Estimates for ideal, clean interfaces

Task: estimate the surrogate r²SCAN+rVV10 result for V₃Sb (100) (Pm-3n) on BaTiF₆ (01-12) (R-3m) (remark: this method failed a lab check: work of separation).
Answer: work of interfacial separation 1.11 J m-2

Task: estimate the surrogate r²SCAN+rVV10 result for Ta (100) (Im-3m) on Ta₃Al₂C (100) (P4₁32).
Answer: work of interfacial separation 4.67 J m-2

Task: estimate the surrogate r²SCAN+rVV10 result for Ti₂C (100) (Fd-3m) on RuAs₂ (101) (Pnnm) (remark: this method failed a lab check: work of separation).
Answer: work of interfacial separation 3.48 J m-2

Task: estimate the surrogate r²SCAN+rVV10 result for Fm-3m ThP(100) on P63/mmc Mg(0001).
Answer: work of interfacial separation 1.11 J m-2

Task: estimate the surrogate r²SCAN+rVV10 result for WSi₂ (001) (I4/mmm) on KBr (110) (Fm-3m) (remark: this method failed a lab check: work of separation).
Answer: work of interfacial separation 0.4 J m-2

Task: estimate the surrogate r²SCAN+rVV10 result for Cs₂PtC₂ (11-20) (P-3m1) on BN (100) (F-43m).
Answer: work of interfacial separation 1.28 J m-2

Q: What does surrogate r²SCAN+rVV10 give for P-3m1 Sc2C(0001) on Im-3m Na(100)?
A: The work of interfacial separation is 1.05 J m-2.

Task: estimate the surrogate r²SCAN+rVV10 result for BiOCl (001) (P4/nmm) on Ca₂SnO₄ (010) (Pbam).
Answer: work of interfacial separation 0.41 J m-2

Task: estimate the surrogate r²SCAN+rVV10 result for ScPt (110) (Pm-3m) on TaTe₄ (100) (P4/mcc).
Answer: work of interfacial separation 1.22 J m-2

Q: What does surrogate r²SCAN+rVV10 give for Co₂Si (100) (Pnma) on Sr₃SiO (010) (Pnma) (remark: this method failed a lab check: work of separation)?
A: The work of interfacial separation is 1.71 J m-2.

Q: What does surrogate r²SCAN+rVV10 give for TbHg (111) (Pm-3m) on Ru (0001) (P6₃/mmc)?
A: The work of interfacial separation is 3.47 J m-2.

Task: estimate the surrogate r²SCAN+rVV10 result for CaZnF₄ (001) (I4₁/a) on BiGaO₃ (001) (Pcca).
Answer: work of interfacial separation 1.14 J m-2

Task: estimate the surrogate r²SCAN+rVV10 result for Au (111)/VC (110) (remark: this method has passed no lab check, and failed one on pairs that react).
Answer: work of separation (WoS) 2.66 J m-2

Q: What does surrogate r²SCAN+rVV10 give for P4/mmm CuAu(110) on Fm-3m NaBr(110) (remark: this method failed a lab check: work of separation)?
A: The work of interfacial separation is 0.63 J m-2.

Task: estimate the surrogate r²SCAN+rVV10 result for YB₂ (10-10) (P6/mmm) on Gd₂BiO₂ (001) (I4/mmm).
Answer: work of interfacial separation 3.14 J m-2

Task: estimate the surrogate r²SCAN+rVV10 result for TaP (103) (I4₁md) on SrZnO₂ (100) (Pnma) (remark: this method failed a lab check: work of separation).
Answer: work of interfacial separation 1.11 J m-2